Crystal, Space group, Case, Functional, Remark, Result
PuCuTl2O6, P2_1/c, "neutral O-site vacancy (VO), under oxygen-rich conditions", ML-DFT-r2SCAN, -, defect formation enthalpy ΔHf 1.82 eV
interface between LaRu2 and BeTe(001), -, -, ML-r²SCAN with HSE06 band edges, this method failed a lab check, n-type Schottky barrier height 1.33 eV
TiN(001) on BaO(001) (rock salt structure), -, -, ML-r²SCAN+rVV10 with HSE06 band edges, -, n-type Schottky barrier height 0.32 eV
BiNaSe2, R-3m, -, ML-r²SCAN+rVV10, -, shear modulus of elasticity 25.4 GPa
Co(0001) on Si2N2O(110) (sinoite structure), -, -, ML-r²SCAN+rVV10 with HSE06 band edges, -, n-type Schottky barrier height 4.15 eV
Sn2GaLa2NaN6, C2/c, -, ML-r²SCAN+rVV10, -, estimated bandgap energy 1.89 eV
PtPdCo2, P2_1, -, ML-DFT-r2SCAN, -, formation energy -0.05 eV per atom
Pd(111)/ML GaSe junction, -, -, ML-r²SCAN+rVV10, -, unrelaxed work of adhesion 1.13 J/m^2
monolayer MoSi2N4 on Ta2Se, -, -, ML-r²SCAN+rVV10 with HSE06 band edges, this method failed a lab check, n-type Schottky barrier height 0.29 eV
OsGa9Ti2, P4/mmm, "pair of Ga_Os and Os_Ga antisite defects, charge: 0", ML-DFT-r2SCAN, -, formation energy of a pair of neighbouring anti-site defects 1.35 eV
Ca2SiO4, P21/c, Li on Ca's site, ML-DFT-HSE06, further charges may be stable, transition level ε(+1/0) measured from the VBM 0.49 eV
Al4ZnIr3Ca2 (110), P-4m2, -, an ML model of the study of adsorption in HSE06 (starting from r²SCAN's structures), -, sulfur adsorption energy calculated with the HSE06 hybrid functional -2.19 eV
P-3m1 HfS2(0001) on P63/mmc Ti2AlC(0001), -, -, ML-r²SCAN+rVV10, this method failed a lab check, work of interfacial separation 2.69 J/m^2
VNbO5, P4/n, -, ML-DFT-r2SCAN, -, mh 2.44 m_0
amorphous Si46Ba38P16 oxide, -, -, ML-r²SCAN with HSE06's shift, a learned potential made the glass; this method failed a lab check, estimated Tauc-plot optical bandgap 6.40 eV
a-GeO2-Ta2O5-Al2O3 (molar ratio 87:10.7:2.3), -, -, ML-r²SCAN+rVV10, a learned potential made the glass, E_form -2.05 eV per atom